Crystal	Functional	Remark	Effective work function [eV]
crystalline Cu on amorphous ZrO2	ML-r2SCAN	a learned potential made the glass; this method failed a lab check	4.18